| Compound | Space group | Theory | Result |
|---|---|---|---|
| Ca₂ZnO₂I₂ | C2/m | ML-HSE06, on the structure from r2SCAN+rVV10 | HSE06 electronic dielectric constant 3.92 |
| MgBaZn₂Te₄ | P1̄ | ML-HSE06 | ε_∞ 6.58 |
| Bi₂OS₂ | P4/nmm | ML-r2SCAN and r2SCAN+rVV10 | ε_∞ 14.3 |
| YCd₂CuHgSe₅ | Fdd2 | ML-r²SCAN | r2SCAN-calculated ε_inf 8.8 |
| ZrAl12O20 | P2 | ML-r2SCANh | ε_∞ 3.17 |
| RbFe2S3 | Cmcm | ML-r2SCAN and HSE06 | ε_∞ 5.14 |
| NaSr₂CdAgHg₂I₈ | Ibca | ML-r²SCAN | ε_∞ 4.28 |
| Nd₂O₃ | R3̄c | ML-r²SCAN | ε_∞ 4.12 |